Calculated results with some random noise added

approximate r2SCAN predicts that vacancy-mediated tantalum diffusion in Ni (Fm-3m) (fcc, on Ni's site, paired with a vacancy of Ni) has a migration barrier (in all three dimensions) of 1.3 eV.

approximate HSE06 gives Hf_int [+4] in BN (F-43m) (zinc-blende) a migration barrier (in all three dimensions) of 3.85 eV.